Machine-learning estimates, not calculations

Formula, Functional, Remark, W_sep [J m⁻²]
bcc Li(110)/orthorhombic Pd2B(010) stack, ML-predicted r2SCAN+rVV10, -, 2.58
cubic Ba3SnO(110)/perovskite NdRhO3(100) stack, ML-predicted r2SCAN+rVV10, this method failed a lab check: work of separation, 1.99
Pm-3m Fe4N(100) on Fm-3m CsH(110), ML-predicted r2SCAN+rVV10, this method failed a lab check: work of separation, 0.64
fcc Al(110)/hexagonal Hf5Si3(10-10) stack, ML-predicted r2SCAN+rVV10, -, 3.46
hexagonal YGa2(0001)/anti-ThCr2Si2-type La2BiO2(101) stack, ML-predicted r2SCAN+rVV10, -, 2.12
tetragonal Pb2ZrTiO6(110) [perovskite (100)]/cubic RbF(100) stack, ML-predicted r2SCAN+rVV10, -, 1.61
Heusler Co2MnSn(100)/cubic SrZrO3(110) stack, ML-predicted r2SCAN+rVV10, this method failed a lab check: work of separation, 1.8
cubic ThN(100)/body-centered tetragonal In(001) stack, ML-predicted r2SCAN+rVV10, -, 1.49
L10 NbIr(101)/L10 MnPt(101) stack, ML-predicted r2SCAN+rVV10, -, 4.4
Ir(111) on TaC(001) (rock salt structure), ML-predicted r2SCAN+rVV10, "this method has passed no lab check, and failed one on pairs that react", 3.62
hexagonal MoC(10-10)/hexagonal Re(10-10) stack, ML-predicted r2SCAN+rVV10, -, 5.65
Fd-3m LaRu2(110) on P-4m2 Si3Ge(112) [diamond structure (110)], ML-predicted r2SCAN+rVV10, this method failed a lab check: work of separation, 3.61
hexagonal Sr(10-10)/cubic RbBr(100) stack, ML-predicted r2SCAN+rVV10, this method failed a lab check: work of separation, 0.23
hexagonal Ru(0001)/cubic PrB6(111) stack, ML-predicted r2SCAN+rVV10, -, 3.16
cubic ZnS(111)B/trigonal MgCl2(0001) stack, ML-predicted r2SCAN+rVV10, -, 0.21
B2 TiTc(100)/cubic SrTl(110) stack, ML-predicted r2SCAN+rVV10, -, 2.28
P63/mmc Mg(0001) on I4/mcm TiSb2(101), ML-predicted r2SCAN+rVV10, -, 1.37
cubic CeO2(110)/tetragonal HgCdTe2(001) [zincblende (100)] stack, ML-predicted r2SCAN+rVV10, -, 0.38
Co(0001)/BaO-terminated BaSnO3(001) (cubic perovskite type) stack, ML-predicted r2SCAN+rVV10, this method failed a lab check: a work of adhesion's change between two substrates, 0.83
I4/mmm Pt2Si(101) on P42/mnm Ti2N(110), ML-predicted r2SCAN+rVV10, -, 4.55
hexagonal Re(10-10)/rhombohedral GaF3(11-20) stack, ML-predicted r2SCAN+rVV10, this method failed a lab check: work of separation, 1.38
B27-TiB(101)/hexagonal VP(10-10) stack, ML-predicted r2SCAN+rVV10, -, 3.51
tetragonal SrHCl(001)/tetragonal HgCdTe2(001) [zincblende (100)] stack, ML-predicted r2SCAN+rVV10, -, 0.19
rhombohedral LaCuO2(01-12)/tetragonal Ca4As2O(001) stack, ML-predicted r2SCAN+rVV10, -, 0.79
fluorite-type PtIn2(110)/orthorhombic Hf3AlN(010) stack, ML-predicted r2SCAN+rVV10, -, 3.36
cubic TiIr3(111)/cubic BaO(100) stack, ML-predicted r2SCAN+rVV10, this method failed a lab check: work of separation, 1.2
hexagonal Cd(10-11)/trigonal NiTe2(0001) stack, ML-predicted r2SCAN+rVV10, -, 0.89
C15 YNi2(100)/tetragonal W5Si3(100) stack, ML-predicted r2SCAN+rVV10, -, 3.13
B2 YAg(111)/fcc Pt(111) stack, ML-predicted r2SCAN+rVV10, -, 3.95
orthorhombic Ru2Si(010)/orthorhombic AlGaN2(100) [wurtzite (11-20)] stack, ML-predicted r2SCAN+rVV10, this method failed a lab check: work of separation, 2.57
Au(001)/ZrO2(001) (tetragonal zirconia structure) stack, ML-predicted r2SCAN+rVV10, this method failed a lab check: a work of adhesion's change between two substrates, 0.64
rhombohedral RbHoSe2(11-20)/rhombohedral RbTmS2(0001) stack, ML-predicted r2SCAN+rVV10, -, 0.28